BaS3 (P-421m) was studied in ML-HSE, where its electronic permittivity equals 5.3.
KAgZrTe3 (Cmcm) was studied in ML-r²SCAN, where its electronic permittivity equals 12.